ML estimates for materials that may not exist (not first-principles results)

non-crystalline W16P10.2O73.7 / ML-r2SCAN+rVV10 (remark: a learned potential made the glass) / density: 4.47 g/cm³
cubic AgInMgTh in F-43m / ML-r²SCAN / bulk modulus: 74 GPa
triclinic Mo3O12V in P-1 / ML-r2SCAN+rVV10 / hole mass: 3.7 m_e
Zn2MoI6 in R-3m / ML-HSE / predicted band gap: 2.38 eV